{"formula": "rhombohedral Sc8CoPd4Pt3 intermetallic", "sg": "R-3m", "xc": "ML-r²SCAN", "vl [km/s]": 4.7}